Estimates, from a fitted model

# ML-estimated shear modulus [GPa]; ML-estimated formation enthalpy per atom [eV per atom]; ML-estimated Debye temperature [K]
FeMnP$_{0.9}$Si$_{0.1}$: 90 -0.55 485
K2WS2O10: 15 -1.91 271
Mg$_{0.75}$Mn$_{0.25}$: 31 0.04 393
Li24Si136: 56 -0.07 578
Ba0.92Ni4Sb9.37Sn2.63: 42 -0.31 253
Mn$_{2.43}$Fe$_{0.423}$Co$_{0.047}$Ca$_{0.12}$Al$_{1.98}$Si$_3$O$_{12}$: 100 -2.93 723
GdB2: 130 -0.66 559
NiCs$_2$O$_2$: 9 -1.34 160